Estimated by a model fitted to DFT

Al3Sc(111) bonded to MgF2(101) (rutile type) by ML-predicted r2SCAN+rVV10 (remark: this method failed a lab check: a work of adhesion's change between two substrates) -> separation work 0.78 J/m^2
antifluorite Na2Te(111) on a trigonal TiS2(0001) substrate by ML-predicted r2SCAN+rVV10 -> ideal work of separation (W_sep) 0.38 J/m^2
Pbam Y4C5(110) on R-3m As(0001) by ML-predicted r2SCAN+rVV10 -> ideal work of separation (W_sep) 1.18 J/m^2
cubic Sr3SnO(100) on a hexagonal ZrB2(11-20) substrate by ML-predicted r2SCAN+rVV10 -> ideal work of separation (W_sep) 1.95 J/m^2
orthorhombic BiTi8O7(010) on a cubic Ge(100) substrate by ML-predicted r2SCAN+rVV10 (remark: this method failed a lab check: work of separation) -> ideal work of separation (W_sep) 1.7 J/m^2
Pnma PtGe(011) on R-3m NaLuS2(10-14) by ML-predicted r2SCAN+rVV10 (remark: this method failed a lab check: work of separation) -> ideal work of separation (W_sep) 0.68 J/m^2
L12 ScRh3(100) on an orthorhombic IrSi(101) substrate by ML-predicted r2SCAN+rVV10 -> ideal work of separation (W_sep) 4.42 J/m^2
hexagonal Be(10-11) on an orthorhombic AgCuS(100) substrate by ML-predicted r2SCAN+rVV10 (remark: this method failed a lab check: work of separation) -> ideal work of separation (W_sep) 1.72 J/m^2
cubic Lu2Ti2O7(100) on an orthorhombic GeAsSe(001) substrate by ML-predicted r2SCAN+rVV10 -> ideal work of separation (W_sep) 0.31 J/m^2
cubic InSb(100) on a tetragonal InGaSb2(100) [zincblende (110)] substrate by ML-predicted r2SCAN+rVV10 -> ideal work of separation (W_sep) 0.94 J/m^2
tetragonal HfO2(001) on a cubic PbSe(100) substrate by ML-predicted r2SCAN+rVV10 -> ideal work of separation (W_sep) 0.48 J/m^2
TaN(10-10) (P-62m) on a cubic HoTl(111) substrate by ML-predicted r2SCAN+rVV10 -> ideal work of separation (W_sep) 3.41 J/m^2